Estimated by a model fitted to DFT

Crystal & Space group & System & Method & Result \\
\hline
monoclinic HfO2 & - & Te_O–Nb_Hf center & estimated DFT-HSE06 & binding energy (positive if they attract) (Fermi level at the host's own trapped hole's level) -1.61 eV \\
cubic Y2O3 & #206 & O_i–Ni_i center & ML-estimated DFT-HSE06 & binding energy (positive if they attract) (Ni_i(+1) + O_i(0) → Ni_i–O_i(+1)) 0.92 eV \\
zircon-type ZrSiO4 & - & v_Si–Ga_Si center & ML-estimated DFT-HSE06 & binding energy (positive if they attract) (Fermi level at the valence band's top) 1.05 eV \\
ordered Hf0.5Zr0.5O2 & #7 & Li_i–S_O center, ordered alloy structure & surrogate DFT-HSE06 & binding energy (positive if they attract) (Fermi level at mid-gap) 0.13 eV \\
GaN & - & O_i–v_N center & ML-DFT-HSE06 & binding energy (positive if they attract) (v_N(+1) + O_i(0) → v_N–O_i(+1)) 1.78 eV \\
zinc-blende Si0.5Ge0.5 & - & Ni_i–Ga_Ge center, ordered alloy structure & ML-DFT-HSE06 & binding energy (positive if they attract) (Ga_Ge(-1) + Ni_i(0) → Ga_Ge–Ni_i(-1)) 0.15 eV \\
zinc-blende GaP & F-43m & Al on Ga's site next to Nb on Ga's site & estimated DFT-HSE06 & binding energy (positive if they attract) (Al_Ga(0) + Nb_Ga(-1) → Al_Ga–Nb_Ga(-1)) 0.04 eV \\
AlN & - & v_N–In_Al center & ML-estimated DFT-HSE06 & binding energy (positive if they attract) (In_Al(0) + v_N(-1) → In_Al–v_N(-1)) 1.53 eV \\
C & Fd-3m & interstitial Be next to interstitial F & ML-estimated DFT-HSE06 & binding energy (positive if they attract) (Fermi level at the conduction band's bottom) 0.76 eV \\
A-La2O3 & - & Hf_La–Be_La center & ML-estimated DFT-HSE06 & binding energy (positive if they attract) (between neutral defects) 4.29 eV \\
α-SnO & P4/nmm & interstitial H next to interstitial Li & surrogate DFT-HSE06 & binding energy (positive if they attract) (between neutral defects) -0.03 eV \\
Ge & - & Pt_Ge–Al_Ge center & surrogate DFT-HSE06 & binding energy (positive if they attract) (Al_Ge(-1) + Pt_Ge(+1) → Al_Ge–Pt_Ge(0)) 0.6 eV \\
zinc-blende SiC & - & P_C–Mg_Si center & ML-estimated DFT-HSE06 & binding energy (positive if they attract) (Mg_Si(-2) + P_C(+1) → Mg_Si–P_C(-1)) 1.14 eV \\
GaAs & - & vanadium at an interstitial site paired with Si incorporated on the As sublattice & ML-DFT-HSE06 & binding energy (positive if they attract) (between neutral defects) 1.74 eV \\
rutile TiO2 & - & Fe_Ti–B_Ti center & ML-predicted DFT-HSE06 & binding energy (positive if they attract) (B_Ti(+1) + Fe_Ti(+1) → B_Ti–Fe_Ti(+2)) 0.44 eV \\
bixbyite In2O3 & #206 & Sn_In–Ca_In center & ML-DFT-HSE06 & binding energy (positive if they attract) (between neutral defects) 2.46 eV \\
zinc blende boron arsenide & - & arsenic vacancy adjacent to boron-site zinc & surrogate DFT-HSE06 & binding energy (positive if they attract) (Fermi level at mid-gap) 2.16 eV \\
m-ZrO2 & - & W_Zr–La_Zr center & ML-DFT-HSE06 & binding energy (positive if they attract) (La_Zr(-1) + W_Zr(0) → La_Zr–W_Zr(-1)) 0.18 eV \\
beta-Si3N4 & #176 & Fe_i–Na_Si center & ML-estimated DFT-HSE06 & binding energy (positive if they attract) (Na_Si(-2) + Fe_i(+1) → Na_Si–Fe_i(-1)) 2.73 eV \\
Si & - & Cu_i–Zr_Si center & ML-DFT-HSE06 & binding energy (positive if they attract) (Fermi level at the conduction band's bottom) 0.26 eV \\
monoclinic Ga2O3 & - & v_Ga–As_Ga center & ML-estimated DFT-HSE06 & binding energy (positive if they attract) (between neutral defects) 4.48 eV \\
wurtzite BeO & - & F_i–Lu_Be center & surrogate DFT-HSE06 & binding energy (positive if they attract) (Lu_Be(+1) + F_i(+1) → Lu_Be–F_i(+2)) 0.02 eV \\
alpha-Al2O3 & #167 & Cr_i–Mn_Al center & ML-estimated DFT-HSE06 & binding energy (positive if they attract) (between neutral defects) 3.24 eV \\
CdTe & - & Cr_i–Be_i center & ML-DFT-HSE06 & binding energy (positive if they attract) (Be_i(+2) + Cr_i(0) → Be_i–Cr_i(+2)) 0.39 eV \\